Formula & Symmetry & Case & Theory & Result \\
\hline
trigonal BiGeNbO6 & P-31c & - & ML-r²SCAN shifted to the HSE06 gap+SOC & refractive index at 589 nm (across c) 2.42 \\
orthorhombic Al5As3Se3 & Fmm2 & at 300 K & ML-r²SCAN & lattice thermal conductivity in 100 nm grains 7.5 W/(m K) \\
orthorhombic Sr5Ga2O4 & Cmce & - & ML-r²SCAN & bulk over shear modulus 1.66 \\
cubic Ba2Ge & Fm-3m & - & ML-r²SCAN & hydrostatic bulk modulus 25 GPa \\